Compound & Symmetry & System & Functional & Phonon thermal diffusivity [mm²/s] \\
\hline
rhombohedral GaO$_{3}$V & R-3 & T/K = 300 & ML-r²SCAN+U & 4.4 \\
monoclinic F$_{4}$MnRb & P2$_{1}$/c & T/K = 300 & ML-r²SCAN+U & 0.47 \\
cubic GaIn$_{26}$P$_{27}$ & F-43m & T/K = 300 & ML-r²SCAN & 23.6 \\
FrAlF4 & P-62m & at 300 K & ML-r²SCAN & 1.23 \\
rhombohedral Mg$_{5}$STe$_{4}$ & R3m & T/K = 300 & ML-r²SCAN+rVV10 & 6.1 \\
tetragonal Ca$_{2}$F$_{7}$Y & P4$_{1}$2$_{1}$2 & T/K = 300 & ML-r²SCAN & 0.91 \\
NaSr3Be3(BO3)3F4 & R3m & at 300 K & ML-r²SCAN & 0.66 \\
orthorhombic BaHo$_{2}$S$_{4}$ & Pnma & T/K = 300 & ML-r²SCAN & 2.28 \\
rhombohedral As$_{8}$Cs$_{12}$GaHg$_{3}$Rb$_{2}$ & R-3m & T/K = 300 & ML-r²SCAN+rVV10 & 0.371 \\
tetragonal As$_{2}$BiGa & P-4m2 & T/K = 300 & ML-r²SCAN+rVV10 & 4.9 \\
cubic P$_{2}$Re$_{3}$S$_{5}$ & I-43m & T/K = 300 & ML-r²SCAN & 9.9 \\
rhombohedral Cl$_{18}$LaNb$_{6}$Tl$_{2}$ & R-3 & T/K = 300 & ML-r²SCAN+U & 0.295 \\